Estimates, from a fitted model

# ML-estimated Debye temperature [K]; ML-estimated average atomic volume [Å³]; ML-estimated bulk modulus [gigapascals]; ML-estimated formation enthalpy per atom [eV/atom]
Mn3B: 570 10.0 178 -0.26
CrSiS3: 340 19.2 40.4 -0.86
Nb2MoF: 340 15.2 189 -0.95
Zr0.9Fe5.8Ru0.2Sn6: 350 16.8 116 -0.14
MgGa2SnP4: 390 22 74 -0.46
ZrRh2: 330 16.0 205 -0.68
Dy3Fe5S12: 300 19.4 66 -1.22
La3Ga2: 190 30 46.2 -0.56
As2Ba3O2Sr2: 220 28 47.2 -1.99
TaSnSe2: 190 23 67 -0.74
LaTiPO: 330 17.6 103 -2.41
YbGe2Ru3 [P6/mmm]: 310 16.4 173 -0.45
orthorhombic Ca3Re2O7 [Cmc21, #36]: 450 12.3 147 -2.57
YZn3Sb2Pd4Rh3: 260 15.9 144 -0.63
Os4P3: 360 13.6 281 -0.28
LaFe3Co2CuRu2: 300 14.7 127 -0.05
RuVAsCu: 270 13.6 166 -0.30
Ta0.98Zr0.02: 260 18.2 195 -0.03
orthorhombic FeGeS3 [Pbca, #61]: 280 19.7 39.7 -0.53
Nb5Ga4Pd4: 330 15.8 185 -0.45
tetragonal Be2SnGeP4 [I-4, #82]: 480 18.5 85 -0.30
BaNdCuSe3: 220 27 48.0 -1.80
BeSb: 360 19.0 71 -0.03
Li3Fe2Se4: 230 19.9 32.5 -0.89